A fitted model's guesses (not first-principles results):

Calculations on interstitial Pt (Pt_i) diffusion in ZrPtSn in Pnma, no. 62 (path: the easiest) with ML-r²SCAN on a learned potential's paths yield a diffusion barrier of 1.20 eV. Calculations on P-3m1 MgBr2(0001) on Fddd RuGa2(001) with ML-r²SCAN+rVV10 with HSE06 band edges yield a ΔEv (film relative to the substrate) of -4.20 eV.